None of the values below was calculated or measured; each is a machine-learned estimate of what the named method would yield. Some random noise has been added.

Q: What is the estimated DFT (r2SCAN) segregation energy (best interface site versus semiconductor bulk, negative values favour pile-up) for the Fe interstitial at the interface of Si(001) with an overlayer of amorphous Hf2La2O7 (remark: an idealized interface; a learned potential made the glass)? A: -0.1 eV.
The entry for the Pd(111)/WO3(010) (monoclinic tungsten trioxide type) interface with 9.0 atoms/nm² of F (remark: not checked against measurements) records the estimated DFT (r2SCAN) work of separation after relaxation as about 0.37 J/m^2.
The estimated hybrid DFT (HSE06) result for the binding energy (positive if they attract) (between neutral defects) of H on As's site next to interstitial Ag in cubic BAs (F-43m) is about 4.8 eV.
If you need the E_bind for neutral pair from neutral constituents (> 0 is attractive) for the Mn interstitial adjacent to vanadium at a substitutional site in diamond-cubic Ge (Fd-3m, #227), estimated hybrid DFT (HSE06) gives about 1.73 eV.
For the (V_{Hf}–W_{Hf}) defect complex in monoclinic hafnium dioxide, estimated hybrid DFT (HSE06) gives the pairing energy (neutral defects, positive means attraction) as 2.8 eV.
Applied to a single Sc interstitial at the SiGe(110) face beneath a layer of Pt3Si (remark: an idealized interface), estimated DFT (r2SCAN) gives the minimum segregation energy (interface minus semiconductor interior, at the most favourable site) as -2.67 eV.
The value we adopt for the estimated hybrid DFT (HSE06) complex binding energy (neutral defects, positive means attraction) of N on O's site next to interstitial Mo in rhombohedral LaAlO3 (R-3c) is 4.08 eV.
[estimated hybrid DFT (HSE06)] The binding energy (positive if they attract) (between neutral defects) for a complex of a missing Te atom and a Sb atom occupying a Te lattice site (VTe–SbTe) in zinc telluride is 1.70 eV.
Turning to the Ca$_\text{Zr}$-Zn$_\text{Zr}$ associate in monoclinic ZrO$_{2}$, the estimated hybrid DFT (HSE06) E$_{bind}$ (neutral defects, positive means attraction) amounts to -1.1 eV.
The estimated hybrid DFT (HSE06) functional places the interstitial binding energy (relative to the existing neutral cluster and a distant neutral interstitial, positive if bound) for Ru at an interstitial site added to a vacancy with four Sn on neighbouring lattice sites in diamond cubic Si (Fd-3m) at 1.9 eV.
The estimated DFT (r2SCAN) value of the dopant segregation energy for an extra Ag atom between lattice sites at the interface of Si(001) with an overlayer of Hf3Si2 (U3Si2 type) (remark: an idealized interface) is about -2.0 eV.
Here the work of separation (relaxed separated slabs minus the joined interface, per unit area, with the impurity on its preferred side) for a film of Cu(111) on Sc-terminated ScB2(0001) (aluminium diboride type) with F at a coverage of 1/2 ML at the interface (remark: not checked against measurements) is given by estimated DFT (r2SCAN) as about 0.07 J/m^2.
